These calculated values have been blurred a little, so none is exact

crystal, symmetry, system, functional, remark, result
bixbyite In2O3, -, In vacancy beside Si substituting for In, approximate HSE06, the host may rearrange around Si_In–v_In(+2); the host may rearrange around v_In(+1), energy gain upon Si_In(+1) + v_In(+1) → Si_In–v_In(+2) 1.18 eV
Ga2O3, -, "interstitially diffusing P, q = +3, β-phase", approximate r2SCAN, -, migration enthalpy (along [0 1 0]) 2.06 eV
quartz-type GeO2, -, 1NN complex of substitutional Al on the Ge site with the Al_Ge substitutional defect, approximate HSE06, -, binding energy (positive if they attract) (Al_Ge(-1) + Al_Ge(-1) → Al_Ge–Al_Ge(-2)) -0.79 eV
4H-SiC, -, 1NN complex of substitutional Be on the Si site with Be at a site normally held by Si, approximate HSE06, Be_Si–Be_Si can rearrange into a lower defect, E(-1/-2) − E_VBM 0.92 eV
monoclinic HfO2, P21/c, Sn at a Hf site next to a V_Hf vacancy, approximate HSE06, the host may rearrange around Sn_Hf–v_Hf(-1); the host may rearrange around Sn_Hf–v_Hf(-2); Sn_Hf–v_Hf can rearrange into a lower defect, location of ε(-1/-2) above the valence band edge 1.77 eV
C, Fd-3m, Si-on-C substitution immediately neighbouring a single H interstitial, approximate HSE06, Si_C–H_i(0) is lower with its parts further apart, +1/0 level relative to the VBM 2.23 eV
α-GaN, -, Fe on Ga's site next to a vacancy of Ga, approximate HSE06, -, binding energy (positive if they attract) (between neutral defects) -0.12 eV